ML-r2SCAN+rVV10 predicts that monolayer PtSe2 on TiN(110) has an unrelaxed work of separation W_sep of 1.7 J/m^2.
ML-r²SCAN gives amorphous Si0.66B0.21Al0.13OxNy (N/(N+O) = 0.2) (remark: a learned potential made the glass) a static dielectric constant of 4.7.
ML-DD-RSH-CAM gives the V_Se defect in SrCu2GeSe2S2 [P3121] (remark: further charges may be stable) a transition level ε(0/−) measured from the VBM of 2.2 eV.
ML-r2SCAN+rVV10 predicts that ordered VSb0.5P0.5 [P4/nmm] (remark: without LO-TO splitting) has a top zone-centre optical mode of 418 1/cm.